Surrogate-model predictions

| crystal | space group | system | functional | remark | result |
|---|---|---|---|---|---|
| alpha-quartz SiO2 | P3221 | C on O's site next to I on O's site | estimated HSE06 hybrid DFT | shallow levels aren't counted | acceptor ionization energy (-/0) 4.68 eV |
| Ga1 N1 | - | Hf–Ge defect pair (Hf_Ga–Ge_Ga) | ML-estimated HSE06 hybrid DFT | shallow levels aren't counted | (0/2+) thermodynamic transition level above the valence band edge 3.19 eV |